A fitted model's guesses for real and hypothetical materials (not simulated directly)

With ML-r2SCAN0, we obtain for hexagonal Cs6KCaV2SbO8 in P63/mmc an electronic contribution to the dielectric constant of 3.44. With ML-r²SCAN, we obtain for hexagonal Ti2Ta3W2N8 (titanium tantalum tungsten nitride) in P63/mmc an incompressibility of 325 GPa. With ML-HSE, we obtain for BiNiPuO6 in P-31c an estimated bandgap of 2.15 eV. With ML-HSE06+SOC, we obtain for Si0.59375Ge0.40625/Si0.9375Ge0.0625 on Si(001) (remark: this method failed a lab check) an E_v(Si0.59375Ge0.40625) - E_v(Si0.9375Ge0.0625) of 0.36 eV.